Ga₃RuAl₃Si₂ in P6̄2m was studied in ML-r2SCAN meta-GGA, where its lowest plasmon equals 17.0 eV.
Within ML-r2SCAN meta-GGA, Mg₄CuInC₂ in P6̄m2 is found to have a lowest plasmon of 11.6 eV.
Nb₂Y₂Pt in Immm was studied in ML-r2SCAN meta-GGA, where its lowest plasmon equals 13.1 eV.
PtAu₇Zn₄ in P1̄ was studied in ML-r2SCAN meta-GGA, where its lowest plasmon equals 12.3 eV.
Er₃Ga₅ in Cmcm was studied in ML-r2SCAN meta-GGA, where its lowest plasmon equals 14.3 eV.
LaNi2In2 in P4/nmm was studied in ML-r2SCAN meta-GGA, where its lowest plasmon equals 12.0 eV.
VPdNi in Cmcm was studied in ML-r2SCAN meta-GGA, where its lowest plasmon equals 10.6 eV.
CaPdGe₃ in I4mm was studied in ML-r2SCAN meta-GGA, where its lowest plasmon equals 14.8 eV.